Estimates, from a fitted model

compound | ML-estimated band gap [eV]
Cd0.9482Hg0.0518Te, 1.27
BaNb2As2O11, 3.37
InAs0.92Sb0.08, 0.33
Ga1.12Sb0.88Se3, 1.63
Er0.7Lu0.3FeO3, 1.91
Ca2PCl2, 2.30
Y2Te3, 1.15
LiCo0.73Ni0.27O2 (space group R-3m), 1.54
Ba2InSbO5, 3.11
Eu2.43Mg3La0.57O7.1, 3.27
Na0.06Mg0.75In2.1Ag0.14Te4, 1.05
Ge2Ru, 0.36
P0.04As1.96O5 (space group P2_12_12_1), 3.97
Al0.28Ga0.72P, 2.35
Ba0.9Sr0.1B6, 2.31
Na7NbAs4 (space group Pmn2_1), 1.32